Estimates for ideal, clean interfaces

Compound & Theory & Remark & W_sep [J m⁻²] \\
\hline
R-3m LiRhO2(10-14) on P63/mmc BN(0001) & estimated r²SCAN+rVV10 & - & 0.69 \\
Co2FeSi(110) (Fm-3m) on yttrium disilicate (110) (C2/m) & estimated r²SCAN+rVV10 & this method failed a lab check: work of separation & 1.18 \\
niobium nitride (10-10) (P-6m2) on SrZn2As2(10-11) (P-3m1) & estimated r²SCAN+rVV10 & this method failed a lab check: work of separation & 0.79 \\
P6/mmm NbAu2(11-20) on Fd-3m LaRu2(110) & estimated r²SCAN+rVV10 & - & 3.82 \\
barium magnesium tungstate (110) (Fm-3m) on lithium zinc nitride (110) (F-43m) & estimated r²SCAN+rVV10 & - & 1.05 \\
nickel(111) (Fm-3m) on ScAlN2(010) (Pmc2_1) [wurtzite (10-10)] & estimated r²SCAN+rVV10 & this method failed a lab check: work of separation & 2.1 \\
SrPd5(11-21) (P6/mmm) on Ti2GaC(0001) (P6_3/mmc) & estimated r²SCAN+rVV10 & - & 4.35 \\
R32 Ni3S2(10-11) on P42/mnm MnO2(100) & estimated r²SCAN+rVV10 & this method failed a lab check: work of separation & 0.91 \\
PdCu3(110) (Pm-3m) on zinc fluoride (101) (P4_2/mnm) & estimated r²SCAN+rVV10 & this method failed a lab check: work of separation & 0.87 \\
P6/mmm CoSn(20-21) on Pm-3m NbRh3(111) & estimated r²SCAN+rVV10 & - & 3.8 \\
yttrium disilicide (101) (I4_1/amd) on iridium(100) (Fm-3m) & estimated r²SCAN+rVV10 & - & 4.88 \\
yttrium phosphide (100) (Fm-3m) on indium monoselenide (0001) (R3m) & estimated r²SCAN+rVV10 & this method failed a lab check: work of separation & 0.38 \\
CaIn2P2(0001) (P6_3/mmc) on Al5C3N(0001) (P6_3/mmc) & estimated r²SCAN+rVV10 & - & 0.83 \\
Cu2SnTe3(101) (Imm2) on titanium ditelluride (0001) (P-3m1) & estimated r²SCAN+rVV10 & - & 0.39 \\
SrAg5(0001) (P6/mmm) on silver gallium sulfide (103) (I-42d) & estimated r²SCAN+rVV10 & this method failed a lab check: work of separation & 1.45 \\
scandium monogermanide (010) (Cmcm) on mercury polonide (100) (Fm-3m) & estimated r²SCAN+rVV10 & - & 1.44 \\